Estimates, from a fitted model

For each compound: ML-estimated electrical resistivity [μΩ cm]; ML-estimated heat of formation [eV/atom]; ML-estimated highest optical phonon frequency [cm⁻¹]
CeGaCu: 99 -0.48 210
V3SnN (Pm-3m): 135 -0.64 570
Cr2CdP2: 84 -0.36 380
Dy0.3Er0.7: 104 -0.08 130
HfNb: 50 -0.07 190
YZnNiP: 45.0 -0.96 340
In3Ga: 12.5 -0.04 130
AuCo (C2/m): 19.4 0.09 220